A fitted model's guesses for real and hypothetical materials:

ML-HSE06 predicts that the Sb(Al) defect in Al2SbAs [I-42d] (remark: further charges may be stable) has a charge-state transition level (0/+) referenced to the VBM of 1.1 eV. ML-r2SCAN+rVV10 with HSE06 band edges gives the Mg(Sn) defect in yttrium nickel tin selenide Y2NiSnSe6 [P21/m] (remark: further charges may be stable) a charge-state transition level (0/+) referenced to the VBM of 0.2 eV. ML-DD-RSH-CAM gives the Sr(Ag) defect in AlAgSi2As4 [I-4] (remark: further charges may be stable) a charge-state transition level (0/+) referenced to the VBM of 1.5 eV. ML-DD-RSH-CAM predicts that interstitial H in MgMoN2 [P63/mmc] (remark: further charges may be stable) has a charge-state transition level (0/+) referenced to the VBM of 1.0 eV. ML-r2SCAN+rVV10 with HSE06 band edges predicts that the In(Cd) defect in silver cadmium tin sulfide Ag2CdSnS4 [I-42m] (remark: further charges may be stable) has a charge-state transition level (0/+) referenced to the VBM of 1.3 eV. ML-DD-RSH-CAM gives the Sr(i) defect in Sr3PCl3 [P21/m] (remark: further charges may be stable) a charge-state transition level (0/+) referenced to the VBM of 3.3 eV. ML-r2SCAN+rVV10 with HSE06 band edges predicts that the Va(Mg) defect in lithium magnesium aluminum phosphide LiMgAlP2 [I-4] (remark: further charges may be stable) has a charge-state transition level (0/+) referenced to the VBM of 0.5 eV. ML-r2SCAN with HSE06 band edges predicts that the Tb(Ca) defect in calcium monosulfide (CaS) [Fm-3m] (remark: further charges may be stable; 4f levels left out) has a charge-state transition level (0/+) referenced to the VBM of 3.4 eV.